Neural-network predictions for known or invented materials.

Calculations on NaY3GeSe3 (I4_132) with ML-DFT-HSE06 yield a predicted band gap including spin-orbit coupling of 0.33 eV.

With ML-DFT-r2SCAN, we obtain for HgIn4As4S (R3m) a predicted band gap including spin-orbit coupling of 0.00 eV.

Calculations on CaLaBiSbO6 (P2_1) with ML-DFT-r2SCAN yield a predicted band gap including spin-orbit coupling of 0.18 eV.

Calculations on La2Ge3Ir4Pd4RhAu5 (P-4m2) with ML-DFT-r2SCAN yield a predicted band gap including spin-orbit coupling of 0.00 eV.

With ML-r²SCANh, we obtain for AcLa2Nb2SiO9 (P-31m) a predicted band gap including spin-orbit coupling of 1.33 eV.

Calculations on SrCaPF (R3m) with ML-DFT-HSE06 yield a predicted band gap including spin-orbit coupling of 2.27 eV.

Calculations on CsNaBeSe2 (Cmme) with ML-DFT-HSE06 yield a predicted band gap including spin-orbit coupling of 3.69 eV.

With ML-DFT-r2SCAN, we obtain for CrAu14Ga (Amm2) a predicted band gap including spin-orbit coupling of 0.00 eV.

Calculations on Cs2PbSn (Cmmm) with ML-DFT-HSE06 yield a predicted band gap including spin-orbit coupling of 0.86 eV.

Calculations on NiSn3(SeO4)4 (Pm) with ML-r²SCAN+U yield a predicted band gap including spin-orbit coupling of 1.54 eV.

With ML-DFT-HSE06, we obtain for C10H14B2CdCl4N2O4 (P-1) a predicted band gap including spin-orbit coupling of 3.83 eV.

Calculations on CuMgNi2O4 (C2/m) with ML-DFT-HSE06 yield a predicted band gap including spin-orbit coupling of 2.83 eV.

Calculations on CrSb8Te2O (P1) with ML-r²SCAN+rVV10 yield a predicted band gap including spin-orbit coupling of 0.00 eV.

Calculations on PuICl2 (P6_3/mmc) with ML-r²SCAN+rVV10 yield a predicted band gap including spin-orbit coupling of 0.55 eV.

Calculations on LiYSe2 (R-3m) with ML-DFT-HSE06 yield a predicted band gap including spin-orbit coupling of 2.28 eV.

With ML-DFT-r2SCAN, we obtain for Hf5Ir3B (P63/mcm) a predicted band gap including spin-orbit coupling of 0.00 eV.

Calculations on Tl2LiICl6 (P2) with ML-DFT-HSE06 yield a predicted band gap including spin-orbit coupling of 1.96 eV.

With ML-DFT-HSE06, we obtain for CaCl4 (P-1) a predicted band gap including spin-orbit coupling of 4.02 eV.

With ML-r²SCAN+rVV10, we obtain for Rb8HfNiGe4 (Pmmn) a predicted band gap including spin-orbit coupling of 0.43 eV.

With ML-DFT-r2SCAN, we obtain for ZrTiInC (P6_3mc) a predicted band gap including spin-orbit coupling of 0.00 eV.

Calculations on BTe2 (Pc) with ML-DFT-HSE06 yield a predicted band gap including spin-orbit coupling of 1.31 eV.

With ML-DFT-HSE06, we obtain for SrBe2P2 (P-3m1) a predicted band gap including spin-orbit coupling of 1.17 eV.

With ML-r²SCAN+rVV10, we obtain for Bi3TeI7 (P3m1) a predicted band gap including spin-orbit coupling of 1.13 eV.

With ML-DFT-r2SCAN, we obtain for Sc4VLi3 (P4/mmm) a predicted band gap including spin-orbit coupling of 0.01 eV.

With ML-r²SCAN+rVV10, we obtain for TlPdPaSe3 (Cmcm) a predicted band gap including spin-orbit coupling of 0.47 eV.

With ML-r²SCAN+U, we obtain for MgFeVCr3O14 (P-1) a predicted band gap including spin-orbit coupling of 2.20 eV.

With ML-DFT-r2SCAN, we obtain for Hf2ZrPdCu2Y3 (Amm2) a predicted band gap including spin-orbit coupling of 0.00 eV.

With ML-DFT-r2SCAN, we obtain for Ti2Ag5 (P-3m1) a predicted band gap including spin-orbit coupling of 0.00 eV.

With ML-DFT-r2SCAN, we obtain for TiCrNi2 (Cmmm) a predicted band gap including spin-orbit coupling of 0.00 eV.

Calculations on Si13H19Cl2NO (P-1) with ML-DFT-HSE06 yield a predicted band gap including spin-orbit coupling of 3.54 eV.

Calculations on NaRaFeF6 (P312) with ML-r²SCAN+U yield a predicted band gap including spin-orbit coupling of 3.90 eV.

Calculations on Ca2IrTaO6 (Fm-3m) with ML-DFT-r2SCAN yield a predicted band gap including spin-orbit coupling of 1.97 eV.